Estimates for ideal, clean interfaces

| compound | theory | interface separation energy [J/m²] |
|---|---|---|
| TbMg (100)/Bi (0001) | ML-estimated r2SCAN+rVV10 | 1.83 |